| crystal | method | remark | effective gate work function φ_m,eff [eV] |
|---|---|---|---|
| a-Al2O3 covered by HfNb | ML-r2SCAN | a learned potential made the glass; this method failed a lab check | 3.7 |
| HfTl on amorphous ZrO2 | ML-r2SCAN | a learned potential made the glass; this method failed a lab check | 3.7 |
| a-ZrO2 covered by TlMo | ML-r2SCAN | a learned potential made the glass; this method failed a lab check | 4.0 |
| a-Al2O3 covered by Ru3Zr | ML-r2SCAN | a learned potential made the glass; this method failed a lab check | 4.2 |
| a-ZrO2 covered by crystalline Ta3ZrC4 | ML-r2SCAN | a learned potential made the glass; this method failed a lab check | 3.9 |
| crystalline Ni3Al on amorphous Al2O3 | ML-r2SCAN | a learned potential made the glass; this method failed a lab check | 4.6 |
| a-HfO2 covered by Ga, with 4.5 O/nm² at the interface | ML-r2SCAN | a learned potential made the glass; this method failed a lab check | 4.3 |
| a-SiO2 covered by Ga3Al | ML-r2SCAN | a learned potential made the glass; this method failed a lab check | 4.1 |
| a-HfSiO4 covered by Co3Ir | ML-r2SCAN | a learned potential made the glass; this method failed a lab check | 4.6 |
| a-SiO2 covered by AlAg | ML-r2SCAN | a learned potential made the glass; this method failed a lab check | 4.0 |
| a-ZrO2 covered by crystalline PtNi | ML-r2SCAN | a learned potential made the glass; this method failed a lab check | 4.9 |
| a-Al2O3 covered by largely disordered Au3Cr, with 4.5 O/nm² at the interface | ML-r2SCAN | a learned potential made the glass; this method failed a lab check | 5.9 |
| AlSr on amorphous Al2O3 | ML-r2SCAN | a learned potential made the glass; this method failed a lab check | 3.3 |
| a-HfSiO4 covered by crystalline AlPt, with 7 O/nm² at the interface | ML-r2SCAN | a learned potential made the glass; this method failed a lab check | 4.9 |
| a-ZrO2 covered by Ir3Co, with 4.5 O/nm² at the interface | ML-r2SCAN | a learned potential made the glass; this method failed a lab check | 5.3 |
| a-ZrO2 covered by crystalline HfRu, with 2 O/nm² at the interface | ML-r2SCAN | a learned potential made the glass; this method failed a lab check | 3.7 |
| PdNb on amorphous ZrO2 | ML-r2SCAN | a learned potential made the glass; this method failed a lab check | 4.1 |
| a-Al2O3 covered by crystalline Mo3Ru | ML-r2SCAN | a learned potential made the glass; this method failed a lab check | 4.4 |
| crystalline Ta3MoC4 on amorphous Al2O3 | ML-r2SCAN | a learned potential made the glass; this method failed a lab check | 4.0 |
| crystalline V3WN4 on amorphous Al2O3 with 2 O/nm² between them | ML-r2SCAN | a learned potential made the glass; this method failed a lab check | 4.5 |
| crystalline Ti3Os on amorphous Al2O3 with 7 O/nm² between them | ML-r2SCAN | a learned potential made the glass; this method failed a lab check | 4.1 |
| a-ZrO2 covered by crystalline Ti3YC4 | ML-r2SCAN | a learned potential made the glass; this method failed a lab check | 3.6 |
| a-ZrO2 covered by crystalline Ta3Au | ML-r2SCAN | a learned potential made the glass; this method failed a lab check | 3.8 |
| largely disordered NiTi on amorphous HfSiO4 | ML-r2SCAN | a learned potential made the glass; this method failed a lab check | 4.0 |